These calculated values have been blurred a little, so none is exact.

The predicted solute-vacancy binding energy (positive if they attract) for Si migration by the vacancy mechanism in Mo (Im-3m, bcc, on Mo's site, paired with a vacancy of Mo), using approximate r2SCAN meta-GGA, is 0.20 eV.
Checked the approximate r2SCAN with HSE06 band edges electron barrier for the Ge (001)–TiNiGa interface (remark: this method failed its lab check) and got about 0.60 eV.
For the segregation energy (from the interior of GaSb) of zinc substituted for gallium at the interface of InAs grown on GaSb(001) (1.33×10¹⁴ per cm²), approximate HSE06 hybrid DFT yields about 0.0 eV.
For the Si0.5Ge0.5/Si(110) heterojunction with P on an interfacial Ge or Si site (1.19×10¹⁴ per cm²) (remark: the alloy is an ordered stand-in), we find the approximate HSE06 hybrid DFT energy relative to the main interface site (in place of Si, in the interior of Si) to be about 0.04 eV.
System: amorphous Al2Ba2O5 on Ge (remark: a learned potential made the glass; this method failed its lab check); functional: approximate r2SCAN with hybrid band edges; hole barrier: 2.32 eV.
Here the shift of the band offsets (Si0.75Ge0.25 less Si) for the Si0.75Ge0.25/Si(001) heterojunction with Sn on an interfacial Ge or Si site (1.69×10¹⁴ per cm²) (remark: the alloy is an ordered stand-in) is given by approximate r2SCAN meta-GGA as about 0.02 eV.
For Hf_In-F_O in bixbyite In2O3, the lowest energy found relative to the nearest pair (charge +2, 4.03 Å apart) at the approximate r2SCAN meta-GGA level of theory is -0.23 eV.
For the GaN (000-1)–AuCu interface (remark: this method failed its lab check), the electron barrier expected from approximate r2SCAN with HSE06 band edges is about 2.1 eV.
The binding energy (positive if they attract) (between neutral defects) that approximate HSE06 hybrid DFT assigns to F_i-F_i in 4H-SiC is 3.70 eV.
Question: For interstitial F at the Al0.5Ga0.5As/GaAs(001) interface (1.56×10¹⁴ per cm²), what is the energy relative to the main interface site (as an interstitial, in the interior of GaAs) in approximate r2SCAN meta-GGA? Answer: 0.88 eV.
The short answer is that the approximate r2SCAN+rVV10 work of separation for I41/amd Sn(101) on I-42m Cu2CdGeSe4(103) (remark: this method failed a lab check: work of separation) is about 0.49 J/m².
Here the segregation energy per defect for a Σ19(116) grain boundary in molybdenum with interstitial carbon at site 3 and with sulfur and oxygen replacing the host atoms at the spacious and compressed sites respectively is given by approximate r2SCAN meta-GGA as about -1.93 eV.
The approximate HSE06 hybrid DFT number for the transition level above valence band (0/-1) of Hf on La's site next to N on O's site in hexagonal La2O3 (P-3m1) (remark: a level of Hf_La–N_O(-1) may be missing) is 5.6 eV.
The approximate HSE06+SOC value of the electron barrier from the first layer into the second for the junction between GaP0.8125As0.1875 and AlP on AlP(001) is -0.65 eV.
We report the approximate HSE06 hybrid DFT metastable transition level below conduction band (+5/+4) for Cl_O-C_O in beta-Ga2O3 (remark: C_O–Cl_O(+5) may not be converged; the host may rearrange around C_O–Cl_O(+5)) as about 2.44 eV.
